Neural-network predictions for known or invented materials:

We ran ML-r²SCAN+rVV10 on non-crystalline Te-Ga-Ag (33 at.% Ga and 10 at.% Ag, balance Te) (remark: a learned potential made the glass) and found that its elastic modulus (E) is 33.8 GPa.